Estimated by a model fitted to DFT

{"compound": "polar orthorhombic HfO2", "system": "single C atom replacing Hf adjacent to a single Na atom replacing Hf", "method": "estimated HSE06", "binding energy, neutral complex from neutral partners [eV]": 1.8}
{"compound": "hexagonal GaN", "system": "Zr substituting for Ga next to an extra, interstitial N atom", "method": "surrogate HSE06", "binding energy (positive if they attract) (Zr_Ga(+1) + N_i(0) → Zr_Ga–N_i(+1)) [eV]": 0.61}
{"compound": "diamond cubic Si", "system": "defect pair of a lattice vacancy and vanadium in an interstitial position", "method": "ML-estimated HSE06", "E_bind (energy released on pairing) for V_Si¹⁻ + vanadium_i⁰ -> (V_Si-vanadium_i)¹⁻ [eV]": 3.01}